ordered BaGa0.5In1.5Al2 (space group P-4m2, tetragonal) | ML-DFT (r2SCAN) | Drude plasma frequency: 3.6 eV
Al3LaCa2 (space group P4/mmm, tetragonal) | ML-DFT (r2SCAN) | Drude plasma frequency: 3.9 eV
LaBi3 (space group I4/mmm) | ML-r²SCAN+rVV10 | Drude plasma frequency: 6.0 eV
NaPb2Se3 (space group Pma2, orthorhombic) | ML-r²SCAN+rVV10 | Drude plasma frequency: 2.7 eV
Au2GaTa2Se4 (space group P3m1, trigonal) | ML-r²SCAN+rVV10 | Drude plasma frequency: 2.8 eV
V2CuRu5Rh2 (space group Fm-3m, cubic) | ML-DFT (r2SCAN) | Drude plasma frequency: 4.7 eV
CoPt9Zn2 (space group P4/mmm, tetragonal) | ML-DFT (r2SCAN) | Drude plasma frequency: 4.8 eV
CaY2Mg3InRh (space group Imm2, orthorhombic) | ML-DFT (r2SCAN) | Drude plasma frequency: 3.1 eV
Nb3CuNi8Sb4 (space group R-3, rhombohedral) | ML-r²SCAN+rVV10, from the Fermi surface | average Drude plasma frequency: 2.0 eV
Ru3Si (space group P2_1/m, monoclinic) | ML-DFT (r2SCAN) | Drude plasma frequency: 4.0 eV
Ru2HfIn (space group Fm-3m) | ML-DFT (r2SCAN) | Drude plasma frequency: 4.4 eV
Ba2SnZn (space group Amm2, orthorhombic) | ML-DFT (r2SCAN) | Drude plasma frequency: 1.2 eV
Hf3VTe6 (space group P-31m) | ML-DFT (r2SCAN) | Drude plasma frequency: 2.1 eV
Nb9Ir26Zn9 (space group C2/m) | ML-DFT (r2SCAN) | Drude plasma frequency: 2.4 eV
NbGaAl4 (space group Cmc2_1, orthorhombic) | ML-DFT (r2SCAN) | Drude plasma frequency: 3.3 eV
Sc5CN4 (space group Pmmn, orthorhombic) | ML-r²SCAN, from the Fermi surface | average Drude plasma frequency: 2.5 eV